ML estimates for known or invented materials (not calculations).

the rhombohedral Sr3P2O8(01-12)/hexagonal Sc2O2S(0001) interface was studied in ML-r2SCAN+rVV10 (remark: this method failed a lab check), where its work of separation equals 0.8 J/m². the orthorhombic InGaN2(100) [wurtzite (11-20)]/cubic InP(110) interface was studied in ML-r2SCAN+rVV10 (remark: this method failed a lab check), where its work of separation equals 1.3 J/m². Within ML-r2SCAN+rVV10, Pa-3 MgSe2(110) on Immm Sr2PdO3(001) (remark: this method failed a lab check) is found to have a work of separation of 0.7 J/m². Within ML-r2SCAN+rVV10, the tetragonal NbP(103)/cubic BAs(100) interface (remark: this method failed a lab check) is found to have a work of separation of 1.9 J/m². the trigonal Li2ZrF6(10-10)/kesterite Cu2ZnSnS4(100) interface was studied in ML-r2SCAN+rVV10 (remark: this method failed a lab check), where its work of separation equals 0.1 J/m². Fd-3m C(100) on Pnma BaSi2O5(100) was studied in ML-r2SCAN+rVV10 (remark: this method failed a lab check), where its work of separation equals 0.3 J/m². the cubic HoTl(110)/trigonal BaMg2Bi2(10-11) interface was studied in ML-r2SCAN+rVV10 (remark: this method failed a lab check), where its work of separation equals 0.9 J/m². Within ML-r2SCAN+rVV10, the α-Pt2Si(101)/tetragonal Mn2Au(110) interface (remark: this method failed a lab check) is found to have a work of separation of 2.8 J/m². Im-3m W(110) on R-3c GaF3(10-14) was studied in ML-r2SCAN+rVV10 (remark: this method failed a lab check), where its work of separation equals 1.8 J/m². the cubic Gd2O3(110)/fcc Al(100) interface, lattice match 2 was studied in ML-r2SCAN+rVV10 (remark: this method failed a lab check), where its work of separation equals 1.4 J/m². the c-BN(110)/orthorhombic As2O5(100) interface, lattice match 2 was studied in ML-r2SCAN+rVV10 (remark: this method failed a lab check), where its work of separation equals 1.3 J/m². Fm-3m Ac(100) on P63/mmc LaSeF(10-10) was studied in ML-r2SCAN+rVV10 (remark: this method failed a lab check), where its work of separation equals 0.9 J/m². the rhombohedral Sb(0001)/rhombohedral LiCoO2(0001) interface was studied in ML-r2SCAN+rVV10 (remark: this method failed a lab check), where its work of separation equals 0.5 J/m². Im-3m Ta(110) on P63/mmc Tb(0001) was studied in ML-r2SCAN+rVV10 (remark: this method failed a lab check), where its work of separation equals 3.2 J/m². Within ML-r2SCAN+rVV10, I-42d CuBS2(101) on Pm-3m CoAl(110) (remark: this method failed a lab check) is found to have a work of separation of 2.0 J/m². the cubic TiN(100)/tetragonal SnO2(110) interface, lattice match 2 was studied in ML-r2SCAN+rVV10 (remark: this method failed a lab check), where its work of separation equals 1.7 J/m². I4/mmm In(101) on Fd-3m NdMg2(111) was studied in ML-r2SCAN+rVV10 (remark: this method failed a lab check), where its work of separation equals 2.0 J/m². P2/c MgWO4(110) on Pnma Sr3SiO(100) was studied in ML-r2SCAN+rVV10 (remark: this method failed a lab check), where its work of separation equals 1.3 J/m². Within ML-r2SCAN+rVV10, the cubic GaSb(110)/tetragonal SnO2(110) interface, lattice match 2 (remark: this method failed a lab check) is found to have a work of separation of 1.1 J/m². Within ML-r2SCAN+rVV10, the rock-salt NaI(110)/orthorhombic Bi2GeO5(110) interface (remark: this method failed a lab check) is found to have a work of separation of 0.6 J/m². the orthorhombic YSi(010)/trigonal CaI2(0001) interface was studied in ML-r2SCAN+rVV10 (remark: this method failed a lab check), where its work of separation equals 0.3 J/m². Within ML-r2SCAN+rVV10, the rhombohedral Ca2AsI(10-14)/hexagonal Al5C3N(0001) interface (remark: this method failed a lab check) is found to have a work of separation of 0.6 J/m². the D0a TaNi3(010)/rhombohedral GeTe(11-20) interface was studied in ML-r2SCAN+rVV10 (remark: this method failed a lab check), where its work of separation equals 3.0 J/m². the cubic CaSe(100)/fluorite-type NiSi2(110) interface was studied in ML-r2SCAN+rVV10 (remark: this method failed a lab check), where its work of separation equals 0.6 J/m². the cubic Fe(100)/B2 VTc(110) interface was studied in ML-r2SCAN+rVV10 (remark: this method failed a lab check), where its work of separation equals 4.6 J/m². Within ML-r2SCAN+rVV10, the cubic Co2MnSi(110)/SiC(110) [F-43m] interface, lattice match 2 (remark: this method failed a lab check) is found to have a work of separation of 3.5 J/m². Pnma Sb2S3(100) on Cmcm InI(010), fit 2 was studied in ML-r2SCAN+rVV10 (remark: this method failed a lab check), where its work of separation equals 0.3 J/m². the hexagonal CrSb(10-11)/rhombohedral KLaS2(10-14) interface was studied in ML-r2SCAN+rVV10 (remark: this method failed a lab check), where its work of separation equals 1.0 J/m². Within ML-r2SCAN+rVV10, the vacancy-ordered double perovskite Cs2ZrCl6(111)/tetragonal InGaP2(100) [zincblende (110)] interface (remark: this method failed a lab check) is found to have a work of separation of 0.2 J/m². the cubic PbTe(110)/half-Heusler HoNiSb(110) interface was studied in ML-r2SCAN+rVV10 (remark: this method failed a lab check), where its work of separation equals 1.6 J/m². the rhombohedral LaAlO3(10-14)/cubic CaTe(100) interface was studied in ML-r2SCAN+rVV10 (remark: this method failed a lab check), where its work of separation equals 0.8 J/m². Within ML-r2SCAN+rVV10, C2/m NbAs2(001) on Pc Ag2ZnSiS4(010) (remark: this method failed a lab check) is found to have a work of separation of 1.5 J/m².